BiAlO3/SrHfO3 on CaZr0.5Ge0.5O3(001) by an ML model of a dielectric-dependent hybrid+SOC (remark: this method failed a lab check) => valence band lineup (first layer measured from the second layer) 0.97 eV
β-Al0.5In0.25Ga1.25O3–β-Ga0.75Al1.25O3 heterointerface (substrate: β-Al0.75Ga1.25O3(001)) by an ML model of a dielectric-dependent hybrid+SOC (remark: this method failed a lab check) => valence band lineup (first layer measured from the second layer) 0.32 eV
Ag0.5K0.5NbO3–PbSnO3 heterointerface (substrate: LaInO3(001)) by an ML model of a dielectric-dependent hybrid+SOC (remark: this method failed a lab check) => valence band lineup (first layer measured from the second layer) -0.05 eV
β-Ga1.75In0.25O3–β-AlGaO3 heterointerface (substrate: β-Al0.75Ga1.25O3(−201)) by an ML model of a dielectric-dependent hybrid+SOC (remark: this method failed a lab check) => valence band lineup (first layer measured from the second layer) 0.40 eV
Sr0.5Ca0.5Zr0.75Hf0.25O3–SrHfO3 heterointerface (substrate: SrTiO3(001)) by an ML model of a dielectric-dependent hybrid+SOC (remark: this method failed a lab check) => valence band lineup (first layer measured from the second layer) 0.02 eV
CaHfO3/CaZr0.75Sn0.25O3 on Ba0.5Pb0.5Hf0.75Sn0.25O3(001) by an ML model of a dielectric-dependent hybrid+SOC (remark: this method failed a lab check) => valence band lineup (first layer measured from the second layer) 0.12 eV
β-Al1.25In0.25Ga0.5O3–β-Ga1.75Al0.25O3 heterointerface (substrate: β-AlGaO3(−201)) by an ML model of a dielectric-dependent hybrid+SOC (remark: this method failed a lab check) => valence band lineup (first layer measured from the second layer) -0.04 eV
Sr0.5Pb0.5Zr0.5Sn0.5O3–Bi0.5Y0.5ScO3 heterointerface (substrate: BaSnO3(001)) by an ML model of a dielectric-dependent hybrid+SOC (remark: this method failed a lab check) => valence band lineup (first layer measured from the second layer) -0.21 eV
BaTi0.5Hf0.5O3–Sr0.5Ca0.5Zr0.5Hf0.5O3 heterointerface (substrate: KNbO3(001)) by an ML model of a dielectric-dependent hybrid+SOC (remark: this method failed a lab check) => valence band lineup (first layer measured from the second layer) 0.39 eV
NaSbO3–BiGa0.25Al0.75O3 heterointerface (substrate: SrTiO3(001)) by an ML model of a dielectric-dependent hybrid+SOC (remark: this method failed a lab check) => valence band lineup (first layer measured from the second layer) -1.52 eV
SrTi0.5Sn0.5O3–LaScO3 heterointerface (substrate: Sr0.5Pb0.5TiO3(001)) by an ML model of a dielectric-dependent hybrid+SOC (remark: this method failed a lab check) => valence band lineup (first layer measured from the second layer) -0.41 eV
PbHfO3–Na0.5K0.5NbO3 heterointerface (substrate: Ba0.5Pb0.5SnO3(001)) by an ML model of a dielectric-dependent hybrid+SOC (remark: this method failed a lab check) => valence band lineup (first layer measured from the second layer) 0.48 eV
β-AlGa0.5In0.5O3–β-Ga1.5In0.5O3 heterointerface (substrate: β-Ga2O3(010)) by an ML model of a dielectric-dependent hybrid+SOC (remark: this method failed a lab check) => valence band lineup (first layer measured from the second layer) -0.09 eV
BaGe0.5Sn0.5O3–Ba0.5Sr0.5Zr0.75Sn0.25O3 heterointerface (substrate: Sr0.5Pb0.5Hf0.5Sn0.5O3(001)) by an ML model of a dielectric-dependent hybrid+SOC (remark: this method failed a lab check) => valence band lineup (first layer measured from the second layer) 0.40 eV
SrSn0.5Hf0.5O3–LaSc0.75Ga0.25O3 heterointerface (substrate: NdScO3(001)) by an ML model of a dielectric-dependent hybrid+SOC (remark: this method failed a lab check) => valence band lineup (first layer measured from the second layer) -0.69 eV
BiLu0.25In0.75O3–NaNb0.75Ta0.25O3 heterointerface (substrate: SrTiO3(001)) by an ML model of a dielectric-dependent hybrid+SOC (remark: this method failed a lab check) => valence band lineup (first layer measured from the second layer) 1.02 eV
LaAlO3–PbTiO3 heterointerface (substrate: LaScO3(001)) by an ML model of a dielectric-dependent hybrid+SOC (remark: this method failed a lab check) => valence band lineup (first layer measured from the second layer) -0.99 eV
PbZrO3–LaAlO3 heterointerface (substrate: BiAlO3(001)) by an ML model of a dielectric-dependent hybrid+SOC (remark: this method failed a lab check) => valence band lineup (first layer measured from the second layer) 1.09 eV
SrHfO3–Ca0.5Pb0.5Hf0.75Ti0.25O3 heterointerface (substrate: KTaO3(001)) by an ML model of a dielectric-dependent hybrid+SOC (remark: this method failed a lab check) => valence band lineup (first layer measured from the second layer) -1.63 eV
β-Al0.75In0.5Ga0.75O3–β-AlGaO3 heterointerface (substrate: β-Al0.5Ga1.5O3(001)) by an ML model of a dielectric-dependent hybrid+SOC (remark: this method failed a lab check) => valence band lineup (first layer measured from the second layer) 0.32 eV
LaY0.5In0.5O3–SrTi0.5Zr0.5O3 heterointerface (substrate: YInO3(001)) by an ML model of a dielectric-dependent hybrid+SOC (remark: this method failed a lab check) => valence band lineup (first layer measured from the second layer) 0.16 eV
NaTaO3–NaSbO3 heterointerface (substrate: YInO3(001)) by an ML model of a dielectric-dependent hybrid+SOC (remark: this method failed a lab check) => valence band lineup (first layer measured from the second layer) 0.36 eV
BiAlO3–LaGa0.75Al0.25O3 heterointerface (substrate: NaSbO3(001)) by an ML model of a dielectric-dependent hybrid+SOC (remark: this method failed a lab check) => valence band lineup (first layer measured from the second layer) 0.87 eV
YScO3–Ca0.5Ba0.5SnO3 heterointerface (substrate: LaInO3(001)) by an ML model of a dielectric-dependent hybrid+SOC (remark: this method failed a lab check) => valence band lineup (first layer measured from the second layer) 0.77 eV